Surrogate-model predictions

compound	theory	remark	work of separation [J/m²]
TiRu (110)/Ir4Si5 (001)	ML-r2SCAN+rVV10	-	3.97
I41/amd Mo2N(101) on Pm-3m TiRu(100)	ML-r2SCAN+rVV10	-	5.23
Sb (0001) in contact with In2O3 (11−20) (corundum structure)	ML-r2SCAN+rVV10	this method failed a lab check: a work of adhesion's change between two substrates	0.52
P21/c Pd7Se2(100) on Pm-3m Fe4N(111)	ML-r2SCAN+rVV10	-	3.46
SrAgP (10-10)/PtAs2 (100)	ML-r2SCAN+rVV10	-	1.02
P4/mcc NbTe4(100) on Cmcm Pd3S(110)	ML-r2SCAN+rVV10	-	1.72
Y2BiO2 (001)/IrAs3 (100)	ML-r2SCAN+rVV10	this method failed a lab check: work of separation	2.63
P4/nmm PrOBr(001) on Fm-3m CaTe(100)	ML-r2SCAN+rVV10	-	0.22